trigonal Zr2Ta20Fe5B3 in P-3m1, trigonal
functional: ML-r²SCAN
mean interband ε2 from 800 to 2500 nm: 54.8

TaMnMo6 in Cmmm
functional: ML-r²SCAN
mean interband ε2 from 800 to 2500 nm: 55.8